Estimates, from a fitted model

For each compound: ML-estimated energy gap [eV]; ML-estimated formation enthalpy [eV atom⁻¹]
Ca₅ZnSn₅O₁₆ 4.46 -2.5
Ce₂ZrHfO₇ 2.84 -3.9
Ge0.4Sn0.6O2 3.93 -2.0
ZrO₀.₃Se₁.₇ 1.13 -1.8
Hg₂Se₅SmYb 1.33 -1.2
Cs3Sb0.2As0.8 0.97 -0.50
Cs₂Hg₆Se₇ 1.10 -0.53
Cs₂AgLa(IBr₂)₂ 3.83 -1.8
Cs₂Tm₆Ag₃Sb₃S₁₆ 1.84 -1.4
Gd(NdTe₂)₃ 0.68 -1.7
CuZnSe₂O₈ (space group C2/m) 3.05 -1.0
SiO₁.₇Se₀.₃ (space group P3₁21) 6.10 -2.8
Sb2Se2.7S0.3 1.17 -0.26
CuGa₀.₉₆In₀.₀₄S₂ 2.40 -0.74
Ba₃Er₂(AsSe₄)₄ 1.57 -1.0
KTmSiS₄ 3.53 -1.6
Si0.04Ge0.96O2 4.94 -2.0
NaLaZnTe3 1.76 -1.2
Cd₀.₀₅OZn₀.₉₄₉₉ 3.07 -1.8
MoO₀.₁S₁.₉ 1.90 -1.0
Cu₀.₁₃Ag₀.₈₇InTe₂ 0.96 -0.30
Ho₆SO₁₂ (space group R-3) 5.50 -3.5
KYSiTe₄ 1.56 -1.0
Ba₀.₅Sr₀.₅O 4.64 -2.9